Surrogate-model predictions

We ran ML-estimated r2SCAN+rVV10 on Fm-3m Rh(111) on P63/mmc MnAs(10-10) and found that its interface separation energy is 3.04 J/m².
We ran ML-estimated r2SCAN+rVV10 on trigonal HfTe2 (0001) on tetragonal CuInSe2 (110) (remark: this method failed a lab check: work of separation) and found that its interface separation energy is 0.21 J/m².
We ran ML-estimated r2SCAN+rVV10 on tetragonal Ta5Si3 (110) on cubic Sc3InN (110) and found that its interface separation energy is 2.62 J/m².
When tetragonal SrHCl (001) on cubic SrZrO3 (100) is calculated with ML-estimated r2SCAN+rVV10, the interface separation energy is 0.77 J/m².
We ran ML-estimated r2SCAN+rVV10 on body-centered cubic Ta (110) on thortveitite-type In2Si2O7 (010) (remark: this method failed a lab check: work of separation) and found that its interface separation energy is 2.85 J/m².
We ran ML-estimated r2SCAN+rVV10 on Ru (0001) bonded to CeO2 (110) (fluorite structure) (remark: this method failed a lab check: a work of adhesion's change between two substrates) and found that its work of interfacial separation per unit area is 1.86 J/m².
When tetragonal FeNi (101) on cubic CaO (100) is calculated with ML-estimated r2SCAN+rVV10 (remark: this method failed a lab check: work of separation), the interface separation energy is 1.14 J/m².
We ran ML-estimated r2SCAN+rVV10 on hexagonal Dy (0001) on hexagonal Ho (0001) and found that its interface separation energy is 2.39 J/m².
When vacancy-ordered double perovskite Cs2ZrCl6 (110) on cubic CdF2 (110) is calculated with ML-estimated r2SCAN+rVV10, the interface separation energy is 0.31 J/m².
We ran ML-estimated r2SCAN+rVV10 on hexagonal K3P (10-10) on trigonal SnSe2 (0001) and found that its interface separation energy is 0.65 J/m².
When tetragonal SnO2 (100) on cubic Li2Te (111) is calculated with ML-estimated r2SCAN+rVV10, the interface separation energy is 0.74 J/m².
When tetragonal Mo2N (001) on pyrite-type PdAs2 (100) is calculated with ML-estimated r2SCAN+rVV10, the interface separation energy is 2.69 J/m².